Pb3ZrTi2O9 (Cm, No. 8), F substitutional on O (FO), in the growth regime where the defect forms most readily | ML-r²SCAN with HSE06 band edges (remark: further charges may be stable) | defect formation energy at mid-gap: -0.12 eV
Ag2CuAsO4 (P1), O vacancy, in the growth that favours it most | ML-r²SCAN with HSE06 band edges (remark: further charges may be stable) | defect formation energy at mid-gap: 0.80 eV
SrPb2NdGaTi3O12 (P1), Al on Ti's site | an ML model of the study of a defect (r²SCAN, against HSE06's band edges) (remark: further charges may be stable) | defect formation energy E_f (E_F at midgap, most favorable chemical potentials): -0.04 eV
SrCa2O3 (P-3m1), Tb on Ca's site, in the growth that favours it most | ML-r²SCAN with HSE06 band edges (remark: further charges may be stable) | defect formation energy at mid-gap: -1.61 eV
PbGeO3 (I4/m), Ge vacancy, in the growth that favours it most | ML-r²SCAN with HSE06 band edges (remark: further charges may be stable) | defect formation energy at mid-gap: 4.02 eV
SrHf(PO4)2 (P-1, No. 2), vacant O site (VO), in the growth regime where the defect forms most readily | ML-r²SCAN with HSE06 band edges (remark: further charges may be stable) | defect formation energy at mid-gap: 1.23 eV
InSe (R3m, No. 160), I substitutional on Se (ISe), in the growth regime where the defect forms most readily | ML-r²SCAN+rVV10 with HSE06 band edges (remark: further charges may be stable) | defect formation energy at mid-gap: 0.74 eV
BaGa2Si2O8 (C2/c, No. 15), La substitutional on Ba (LaBa), in the growth regime where the defect forms most readily | ML-r²SCAN with HSE06 band edges (remark: further charges may be stable) | defect formation energy at mid-gap: -0.28 eV
ordered Ga0.25Al1.75O3 (R-3, No. 148), N in an interstitial position (N_i) | an ML model of the study of a defect (r²SCAN, against HSE06's band edges) (remark: further charges may be stable) | defect formation energy E_f (E_F at midgap, most favorable chemical potentials): 7.68 eV
ZnO (F-43m), F on O's site, in the growth that favours it most | ML-r²SCAN with HSE06 band edges (remark: further charges may be stable) | defect formation energy at mid-gap: -0.76 eV
WTiS4 (P-6m2, No. 187), vacant S site (VS), in the growth regime where the defect forms most readily | ML-r²SCAN+rVV10 with HSE06 band edges (remark: further charges may be stable) | defect formation energy at mid-gap: 1.83 eV
Zr2Pt2GaBi (I-42d, No. 122), Te substitutional on Bi (TeBi), in the growth regime where the defect forms most readily | ML-r²SCAN with HSE06 band edges (remark: further charges may be stable) | defect formation energy at mid-gap: 0.29 eV
MgCdSi2Sb2As2 (I212121, No. 24), As-on-Si antisite defect (AsSi), in the growth regime where the defect forms most readily | ML-r²SCAN with HSE06 band edges (remark: further charges may be stable) | defect formation energy at mid-gap: 1.08 eV
TeSe5 (C2), Sb on Se's site, in the growth that favours it most | ML-r²SCAN+rVV10 with HSE06 band edges (remark: further charges may be stable) | defect formation energy at mid-gap: 0.81 eV
Ti2Sn3O10 (Cmm2), C on O's site | an ML model of the study of a defect (r²SCAN, against HSE06's band edges) (remark: further charges may be stable) | defect formation energy E_f (E_F at midgap, most favorable chemical potentials): 2.53 eV
ordered Cd0.25Zn0.75Se (P-4m2, No. 115), Te substitutional on Se (TeSe), in the growth regime where the defect forms most readily | ML-r²SCAN+rVV10 with HSE06 band edges (remark: further charges may be stable) | defect formation energy at mid-gap: 0.13 eV
RbBSe3 (P21/c, No. 14), N substitutional on Se (NSe), in the growth regime where the defect forms most readily | ML-r²SCAN+rVV10 with HSE06 band edges (remark: further charges may be stable) | defect formation energy at mid-gap: 2.58 eV
Y3InO6 (R-3, No. 148), N in an interstitial position (N_i) | an ML model of the study of a defect (r²SCAN, against HSE06's band edges, with one trapped carrier's self-interaction removed) (remark: further charges may be stable) | defect formation energy E_f (E_F at midgap, most favorable chemical potentials): 5.10 eV
Mg2NF (I41/amd), Se on N's site, in the growth that favours it most | ML-r²SCAN with HSE06 band edges (remark: further charges may be stable) | defect formation energy at mid-gap: 1.82 eV
MgTa2O6 (P42/mnm), Zr on Ta's site, in the growth that favours it most | ML-r²SCAN with HSE06 band edges (remark: further charges may be stable) | defect formation energy at mid-gap: 0.23 eV
ZnSc2O4 (Fd-3m, No. 227), Zn interstitial (Zn_i), in the growth regime where the defect forms most readily | ML-r²SCAN with HSE06 band edges (remark: further charges may be stable) | defect formation energy at mid-gap: 0.52 eV
BiVO4 (Pbcn, No. 60), Ga substitutional on O (Ga_O), in the growth regime where the defect forms most readily | ML-r²SCAN with HSE06 band edges (remark: further charges may be stable) | defect formation energy at mid-gap: 1.28 eV
Cs3Pb2P7O21 (P-1, No. 2), vacant Cs site (VCs), in the growth regime where the defect forms most readily | ML-r²SCAN with HSE06 band edges (remark: further charges may be stable) | defect formation energy at mid-gap: -0.33 eV
LuNbO4 (C2/c, No. 15), Ti substitutional on Nb (TiNb), in the growth regime where the defect forms most readily | ML-r²SCAN with HSE06 band edges (remark: further charges may be stable) | defect formation energy at mid-gap: -0.51 eV